Machine-learning estimates for known or invented materials (not calculations):

With ML-DFT (r2SCAN), we obtain for intermetallic Mo$_{12}$AuV$_{3}$ (#47) a reflectivity at 650 nm of 63.7 %.
With ML-DFT (r2SCAN), we obtain for Sc$_{2}$Ru$_{5}$GeP$_{2}$ (#127) a reflectivity at 650 nm of 48.4 %.
With ML-DFT (r2SCAN), we obtain for the scandium hafnium nitride ScHfN (#189) a reflectivity at 650 nm of 46.5 %.
Calculations on Na2Cu2UTe4 (C2/m) with ML-r2SCAN+rVV10 yield a reflectivity at 650 nm of 29.8 %.
Calculations on Mg5Hg4Si (P4/mmm) with ML-DFT (r2SCAN) yield a reflectivity at 650 nm of 86.7 %.
With ML-DFT (r2SCAN), we obtain for Hf3GaN (Pm-3m) a reflectivity at 650 nm of 45.5 %.
With ML-DFT (r2SCAN), we obtain for intermetallic SnYNi$_{2}$Al$_{4}$ (#38) a reflectivity at 650 nm of 55.9 %.
Calculations on intermetallic Sc$_{2}$TaFe$_{9}$ (#123) with ML-DFT (r2SCAN) yield a reflectivity at 650 nm of 59.1 %.
Calculations on the calcium indium phosphide Ca$_{2}$In$_{5}$P (#55) with ML-DFT (r2SCAN) yield a reflectivity at 650 nm of 75.8 %.
With ML-DFT (r2SCAN), we obtain for the hafnium titanium niobium nitride HfTi$_{2}$Nb$_{2}$N (#164) a reflectivity at 650 nm of 58.2 %.
Calculations on MgRu4Ge6 (I-42m) with ML-DFT (r2SCAN) yield a reflectivity at 650 nm of 41.4 %.
Calculations on YMnPd2 (P4/mmm) with ML-DFT (r2SCAN) yield a reflectivity at 650 nm of 52.6 %.
With ML-DFT (r2SCAN), we obtain for intermetallic TaMn$_{3}$Pd$_{4}$ (#123) a reflectivity at 650 nm of 58.3 %.
With ML-DFT (r2SCAN), we obtain for VTa4In (P4/mmm) a reflectivity at 650 nm of 56.2 %.
With ML-DFT (r2SCAN), we obtain for intermetallic SrCaGa$_{6}$Pd$_{2}$ (#107) a reflectivity at 650 nm of 69.0 %.
Calculations on intermetallic Mn$_{6}$Ni$_{2}$Pd (#197) with ML-DFT (r2SCAN) yield a reflectivity at 650 nm of 53.4 %.
With ML-DFT (r2SCAN), we obtain for the titanium niobium palladium sulfide Ti$_{6}$NbPd$_{4}$S$_{14}$ (#12) a reflectivity at 650 nm of 42.4 %.
Calculations on Ba$_{2}$SiAsSb (#59) with ML-r2SCAN+rVV10 yield a reflectivity at 650 nm of 34.7 %.
Calculations on intermetallic Fe$_{3}$ZnHf$_{2}$ (#164) with ML-DFT (r2SCAN) yield a reflectivity at 650 nm of 53.3 %.
With ML-DFT (r2SCAN), we obtain for intermetallic Ca$_{2}$PtSn$_{2}$ (#12) a reflectivity at 650 nm of 43.7 %.
With ML-r2SCAN+U, we obtain for Y2Zr3V9HgO30 (P-6m2) a reflectivity at 650 nm of 15.4 %.
Calculations on intermetallic Ag$_{6}$Mg$_{5}$Cu (#65) with ML-DFT (r2SCAN) yield a reflectivity at 650 nm of 76.5 %.
With ML-DFT (r2SCAN), we obtain for intermetallic KNa$_{7}$NiIr$_{4}$ (#139) a reflectivity at 650 nm of 44.9 %.
With ML-DFT (r2SCAN), we obtain for CaRhZn11 (C2/m) a reflectivity at 650 nm of 68.9 %.
With ML-DFT (r2SCAN), we obtain for the yttrium thallium indium telluride Y$_{2}$TlInTe (#38) a reflectivity at 650 nm of 50.1 %.
With ML-DFT (r2SCAN), we obtain for the erbium hafnium nitride ErHf$_{3}$N$_{4}$ (#221) a reflectivity at 650 nm of 93.0 %.
With ML-DFT (r2SCAN), we obtain for intermetallic Mg$_{2}$AlCu (#47) a reflectivity at 650 nm of 79.8 %.
Calculations on La24Y2Mg10Ir3 (C2/m) with ML-DFT (r2SCAN) yield a reflectivity at 650 nm of 64.4 %.
With ML-DFT (r2SCAN), we obtain for intermetallic Ba$_{3}$Ag$_{7}$In$_{2}$ (#166) a reflectivity at 650 nm of 67.3 %.
With ML-DFT (r2SCAN), we obtain for the holmium copper phosphide HoCuP (#139) a reflectivity at 650 nm of 39.9 %.
Calculations on V2CrGa2 (C2/m) with ML-DFT (r2SCAN) yield a reflectivity at 650 nm of 53.6 %.
Calculations on Ni2ZnSi (P4/mmm) with ML-DFT (r2SCAN) yield a reflectivity at 650 nm of 53.6 %.